Crystal	Symmetry	Theory	Imaginary part of the dielectric constant due to interband transitions at 0.75 eV
Hf₂GaN	P6₃/mmc, hexagonal	ML-DFT-r2SCAN	24.0
YNiZnGe₂	I4̄m2, tetragonal	ML-DFT-r2SCAN	30.1
Hf₃Co₂Au₃	P2₁2₁2, orthorhombic	ML-DFT-r2SCAN	42.3
Hf₂Pd₉Sb	P4/mmm, tetragonal	ML-DFT-r2SCAN	28.4
Ti₆Pt₇Al₁₆	Fm3̄m, cubic	ML-DFT-r2SCAN	28.2
LiCaMg	P4/nmm, tetragonal	ML-DFT-r2SCAN	31.7
Sr₁₀ZnCu₃Sb₄Pd₂Pt	R3̄m, rhombohedral	ML-DFT-r2SCAN	8.3
MgCoZn2	Immm	ML-DFT-r2SCAN	32.3
Ta2FeSi3	P63/mmc	ML-DFT-r2SCAN	45.4
WNi₂Sc₃	Pmc2₁, orthorhombic	ML-DFT-r2SCAN	46.5
La2AlCu3Sn3	Amm2	ML-DFT-r2SCAN	35.5
TaIrCuIn	F4̄3m, cubic	ML-DFT-r2SCAN	1.90
Sr₃Li₂In₁₀	Amm2, orthorhombic	ML-DFT-r2SCAN	42.7
HfIrPtZn	I4̄m2, tetragonal	ML-DFT-r2SCAN	10.6
Sn₄IrC₂	Cmcm, orthorhombic	ML-DFT-r2SCAN	26.2
ZrVRuSn	F4̄3m, cubic	ML-DFT-r2SCAN	2.83
CuAg₂Sn	Fm3̄m, cubic	ML-DFT-r2SCAN	11.3
Cr3MnRu2	P4/mmm	ML-DFT-r2SCAN	57
V4AlAsN2	P-6m2	ML-DFT-r2SCAN	47.4
La2CuAl	P21/m	ML-DFT-r2SCAN	52
Mg3Cu2AlBa3	P-62m	ML-DFT-r2SCAN	43.4
Zn₂Cu₉Sn₃Au₃	P4/mbm, tetragonal	ML-DFT-r2SCAN	77
Ca₃Y₄Ir₁₄Pd₁₂Pb₉	P4/mmm, tetragonal	ML-DFT-r2SCAN	41.1
CaRhPtSn₂	I4̄m2, tetragonal	ML-DFT-r2SCAN	36.6
MnCu₂Sn₃Ru₆	Cm, monoclinic	ML-DFT-r2SCAN	49.8
Y₄Si₃Ru	P4/mmm, tetragonal	ML-DFT-r2SCAN	26.4
ThMgAg₄	C2/m, monoclinic	ML-DFT-r2SCAN	45.6
Y₂Ti₁₁AlIn₉Pt₆	C2/c, monoclinic	ML-DFT-r2SCAN	40.8
Sc₂Pt₄CoSi	Amm2, orthorhombic	ML-DFT-r2SCAN	28.4
AuFeCu₁₁	C2/m, monoclinic	ML-DFT-r2SCAN	65
Pt₇Sn₂GeP₂	I4/mmm, tetragonal	ML-DFT-r2SCAN	43.1
HfIrPd2	P4/mmm	ML-DFT-r2SCAN	24.4